These calculated values have been blurred a little, so none is exact

compound	space group	case	method	remark	result
cubic tantalum carbide	Fm-3m, cubic	diffusion of the Ge_Ta-V_Ta complex, rock-salt	approximate r²SCAN	The lowest form has the vacancy as far from the guest as the definition allows, so they may repel, and be kept together only by the definition	migration barrier for 3D diffusion 4.25 eV
rhombohedral perovskite lanthanum aluminate	-	pair made of Mg incorporated on the Al sublattice and Ca incorporated on the La sublattice	approximate HSE	the host may rearrange around Ca_La–Mg_Al(+2)	E_b (Ca_La (q = +1) + Mg_Al (q = +1) -> (Ca_La–Mg_Al) (q = +2), isolated defects minus complex) 0.58 eV
baddeleyite-type hafnium oxide	-	pair made of Sc incorporated on the Hf sublattice and La incorporated on the Hf sublattice	approximate HSE	the host may rearrange around La_Hf–Sc_Hf(+1); a lower state of La_Hf–Sc_Hf(+1) may be missing; the host may rearrange around La_Hf(+1)	E_b (La_Hf (q = +1) + Sc_Hf (q = 0) -> (La_Hf–Sc_Hf) (q = +1), isolated defects minus complex) 1.35 eV
cubic diamond (carbon)	-	pair made of substitutional P and substitutional Al	approximate HSE	-	E_b (Fermi energy at the valence band edge, isolated defects minus complex) -0.52 eV
zinc-blende gallium arsenide	F-43m, cubic	pair made of the H interstitial and S incorporated on the As sublattice	approximate HSE	-	E_b (S_As (q = +1) + H_i (q = +1) -> (S_As–H_i) (q = +2), isolated defects minus complex) -0.2 eV
α-quartz silica	P3_221, trigonal	pair made of Sn incorporated on the Si sublattice and Hf incorporated on the Si sublattice	approximate HSE	-	E_b (Hf_Si (q = 0) + Sn_Si (q = 0) -> (Hf_Si–Sn_Si) (q = 0), isolated defects minus complex) 0.25 eV
monoclinic ordered Hf0.5Zr0.5O2	Pc, monoclinic	pair made of W incorporated on the Hf sublattice and La incorporated on the Zr sublattice, ordered alloy structure	approximate HSE	some electrons of La_Zr–W_Hf(-5) may be the host's own; La_Zr–W_Hf(-5) may not be converged; La_Zr–W_Hf(-7) may not be converged; some electrons of La_Zr–W_Hf(-7) may be the host's own; the host may rearrange around La_Zr–W_Hf(-7)	(7−/5−) transition level below the conduction band 0.19 eV
hexagonal cobalt	P6_3/mmc, hexagonal	H_i diffusion, hcp	approximate r²SCAN	-	migration barrier for 3D diffusion 0.16 eV
zinc-blende Si0.5Ge0.5	-	pair made of a Ge monovacancy and P incorporated on the Ge sublattice, ordered alloy structure	approximate HSE	P_Ge–v_Ge(0) can rearrange into a lower defect; P_Ge–v_Ge can rearrange into a lower defect; v_Ge(-1) can rearrange into a lower defect	E_b (P_Ge (q = +1) + V_Ge (q = -1) -> (P_Ge–V_Ge) (q = 0), isolated defects minus complex) 0.28 eV
AlAs	F-43m	W migration by the interstitial mechanism, zinc-blende, charge 0	approximate r²SCAN	At the highest saddle the closed shell isn't the lowest electronic state; If the spin changes on the way, to 2 unpaired electrons, the barrier in r2SCAN could be as low as 2.65 eV	migration barrier for 3D diffusion 3.22 eV
wurtzite gallium nitride	P6_3mc, hexagonal	pair made of Sn incorporated on the Ga sublattice and Al incorporated on the Ga sublattice	approximate HSE	-	E_b (Fermi energy at the valence band edge, isolated defects minus complex) -0.13 eV
diamond cubic Si	Fd-3m	Bi on Si's site next to interstitial Ni	approximate HSE	-	E_b (Fermi energy at the conduction band edge, isolated defects minus complex) -0.19 eV
monoclinic ZrO2	P21/c	Ta on Zr's site next to Y on Zr's site	approximate HSE	-	E_b (neutral pair from neutral constituents, isolated defects minus complex) 4.4 eV
SrTiO3	I4/mcm	C migration by the vacancy mechanism, tetragonal, on O's site, paired with a vacancy of O, charge 0	approximate HSE	-	migration barrier for 3D diffusion 2.44 eV
monoclinic gallium oxide	-	pair made of Hf incorporated on the Ga sublattice and C incorporated on the O sublattice	approximate HSE	-	E_b (C_O (q = -2) + Hf_Ga (q = +1) -> (C_O–Hf_Ga) (q = -1), isolated defects minus complex) 1.06 eV
cubic cuprous oxide	Pn-3m, cubic	F_i diffusion, cuprite, -1 charge state	approximate r²SCAN	The lowest form's or the saddle's largest moves, in the smaller cell and then in HSE06, add up to over 0.8 Å, so HSE06's value is less sure	migration barrier for 3D diffusion 0.07 eV